{"formula": "monoclinic C6TaTi5 (101) surface", "sg": "C2/m, #12", "xc": "ML-DFT-r2SCAN", "surface energy [J/m2]": 1.80}
{"formula": "interface of AlGaAs (Al fraction 0.5) with SiGe (Ge fraction 0.21875), pseudomorphic on GaAs(001)", "xc": "ML-HSE06 + spin-orbit coupling", "remark": "this method failed a lab check", "electron barrier from the first layer into the second [eV]": -0.75}
{"formula": "non-crystalline B0.45Al0.33Na0.22O1.28", "xc": "ML-r2SCAN with HSE06's shift", "remark": "a learned potential made the glass; this method failed a lab check", "estimated Tauc gap [eV]": 6.50}
{"formula": "monoclinic NaCuAsO4·H2O", "sg": "P21/c, #14", "xc": "ML-DFT-r2SCAN", "shear modulus [GPa]": 26.3}